These calculated values have been blurred a little, so none is exact

## diamond cubic elemental silicon (space group Fd3̄m, no. 227), Hᵢ–Au_Si complex
approximate HSE06 results
pair binding energy (isolated defects minus complex) for Au_Si⁰ + Hᵢ⁺ -> (Au_Si-Hᵢ)⁺: 0.81 eV